crystal  method  remark  work of separation (WoS) [J/m²]
cubic ZrN(100)/tetragonal Hf2Si(101) junction, coincidence cell 2  ML-r2SCAN+rVV10  this method failed a lab check  2.53
tetragonal NbAs(001)/orthorhombic AlInN2(010) [wurtzite (10-10)] junction  ML-r2SCAN+rVV10  this method failed a lab check  3.23
Fd-3m Bi2Ru2O7(111) on Fm-3m AgBr(111)  ML-r2SCAN+rVV10  this method failed a lab check  0.94
cubic SrN2O6(110)/delafossite PtCoO2(01-12) junction  ML-r2SCAN+rVV10  this method failed a lab check  0.59